Predictions of a model fitted to DFT for real and hypothetical materials (not first-principles results)

Within ML-r²SCAN, the (Al_Mn + Mn_Al) defect complex in TbMn4Al8 intermetallic (I4/mmm) (charge: 0) is found to have an antisite pair formation energy (nearby sites) of 0.80 eV.
Within ML-r2SCAN+rVV10, the (Se_Si + Si_Se) defect complex in Si4Se9 (P21) (charge: 0) is found to have an antisite pair formation energy (nearby sites) of 3.47 eV.
The (Ba_Mo + Mo_Ba) defect complex in barium molybdenum oxide Ba2Mo3O8 (P-1) (charge: 0) was studied in ML-r2SCAN+U, where its antisite pair formation energy (nearby sites) equals 4.49 eV.
The Se–Re antisite pair in monoclinic O6Re2Se (Cm) (charge: 0) was studied in ML-r2SCAN+U, where its antisite pair formation energy (nearby sites) equals 3.31 eV.